Approximate values from a learned model for materials that may not exist.

Rb2AgPS4 in P-1; ML-r2SCAN + spin-orbit coupling; spin splitting of the conduction band 0.0 meV
HfSn(PO4)2 in C2/m; ML-r2SCAN + spin-orbit coupling; spin splitting of the conduction band 0.0 meV
La₃SbO₇ in P1̄, triclinic; ML-r2SCAN + spin-orbit coupling; spin splitting of the conduction band 0.0 meV
PbRuSn₂Sr₄O₁₃ in P2₁, monoclinic; ML-r2SCAN + spin-orbit coupling; spin splitting of the conduction band 0.4 meV
RbCsO in R3m, rhombohedral; ML-r2SCAN + spin-orbit coupling; spin splitting of the conduction band 0.0 meV
La3TiO5(OH)3 in P21/m; ML-r2SCAN + spin-orbit coupling; spin splitting of the conduction band 0.0 meV
Si₅H₇SbClNO₂ in Pc, monoclinic; ML-r2SCAN + spin-orbit coupling; spin splitting of the conduction band 1.6 meV
HgCd2ZnTe4 in I-4; ML-r2SCAN + spin-orbit coupling; spin splitting of the conduction band 0.0 meV
Cu₂Cs₃O₄ in Cmcm, orthorhombic; ML-r2SCAN + spin-orbit coupling; spin splitting of the conduction band 0.0 meV
TiLu₂O₅ in C2/c, monoclinic; ML-r2SCAN + spin-orbit coupling; spin splitting of the conduction band 0.0 meV
TaKSb₂O₆ in P3̄m1, trigonal; ML-r2SCAN + spin-orbit coupling; spin splitting of the conduction band 0.0 meV
Rb2NaIrF6 in Fm-3m; ML-r2SCAN + spin-orbit coupling; spin splitting of the conduction band 0.0 meV
Lu₂Cs₂Te₃S in P3m1, trigonal; ML-r2SCAN + spin-orbit coupling; spin splitting of the conduction band 0.0 meV
Sn₂₆H₃₄Ag₂Cl₁₀O₆ in P1̄, triclinic; ML-r2SCAN + spin-orbit coupling; spin splitting of the conduction band 0.0 meV
Sn₃Na₄BaO₆ in R3̄m, rhombohedral; ML-r2SCAN + spin-orbit coupling; spin splitting of the conduction band 0.0 meV
SbV₃O₉ in P1̄, triclinic; ML-r2SCAN + spin-orbit coupling; spin splitting of the conduction band 0.0 meV
ZrBa₂F₈ in C2/m, monoclinic; ML-r2SCAN + spin-orbit coupling; spin splitting of the conduction band 0.0 meV
GaInB₈O₁₅ in P1̄, triclinic; ML-r2SCAN + spin-orbit coupling; spin splitting of the conduction band 0.0 meV
ThS2Br2 in C2/m; ML-r2SCAN + spin-orbit coupling; spin splitting of the conduction band 0.0 meV
K3Sb4O10(BO3) in P-1; ML-r2SCAN + spin-orbit coupling; spin splitting of the conduction band 0.0 meV
BaCl₂F₈ in I4̄, tetragonal; ML-r2SCAN + spin-orbit coupling; spin splitting of the conduction band 1.3 meV
Bi₃Mg₆Sb in P2₁/c, monoclinic; ML-r2SCAN + spin-orbit coupling; spin splitting of the conduction band 0.0 meV
Ag₅YBaS₅ in P1̄, triclinic; ML-r2SCAN + spin-orbit coupling; spin splitting of the conduction band 0.0 meV
Zn₂CdS₃ in Cmc2₁, orthorhombic; ML-r2SCAN + spin-orbit coupling; spin splitting of the conduction band 0.0 meV
AlSnF7 in C2221; ML-r2SCAN + spin-orbit coupling; spin splitting of the conduction band 0.0 meV
SrCa2MoN4 in Pmn21; ML-r2SCAN + spin-orbit coupling; spin splitting of the conduction band 0.1 meV
AlMg₂LiTe₄ in I4̄2m, tetragonal; ML-r2SCAN + spin-orbit coupling; spin splitting of the conduction band 0.0 meV
C32H20Al2N2O8 in C2/m; ML-r2SCAN + spin-orbit coupling; spin splitting of the conduction band 0.0 meV
ScY₂Rb₃S₆ in C2/m, monoclinic; ML-r2SCAN + spin-orbit coupling; spin splitting of the conduction band 0.0 meV
AcCs₂KSb₂ in P3̄m1, trigonal; ML-r2SCAN + spin-orbit coupling; spin splitting of the conduction band 0.0 meV
Sc₈Na₇RbB₈O₂₈ in Pmm2, orthorhombic; ML-r2SCAN + spin-orbit coupling; spin splitting of the conduction band 0.0 meV
YRaF₅ in C2/c, monoclinic; ML-r2SCAN + spin-orbit coupling; spin splitting of the conduction band 0.0 meV